Predictions of a model fitted to DFT for materials that may not exist (not first-principles results):

With ML-DFT-r2SCAN, we obtain for PbGeO4 (space group Fmmm, No. 69) an average electron effective mass of 0.179 m_0.